Machine-learning estimates, not calculations

compound, symmetry, system, theory, remark, result
4H-SiC, P63mc, substitutional Cl on the Si sublattice next to S in place of one C atom, estimated HSE06, -, energy released by the reaction Cl_Si(-1) + S_C(0) → Cl_Si–S_C(-1) 3.19 eV
HfO2, -, "O-site N with an adjacent O vacancy carrying total charge +1, monoclinic", estimated HSE06, -, migration barrier 2.36 eV
diamond cubic Si, Fd-3m, N occupying one Si site directly beside one Ag atom in place of a host Si atom, ML-estimated HSE06, -, Fermi-level-dependent binding energy at the valence band's top 1.44 eV
theta-Al2O3, C2/m, C replacing an O atom next to a vacant Al site, ML-estimated HSE06, -, binding energy (positive if they attract) (C_O(+4) + v_Al(+1) → C_O–v_Al(+5)) 6.84 eV
m-ZrO2, -, complex of In substituting for Zr and N at an O site, ML-estimated HSE06, shallow levels aren't counted, thermodynamic charge transition level (+2/+1) from the valence band 1.82 eV
bulk hexagonal BN, -, K substituting for B and N substituting for B side by side, estimated HSE06, shallow levels aren't counted, distance of the -1/-2 level below the conduction band 1.51 eV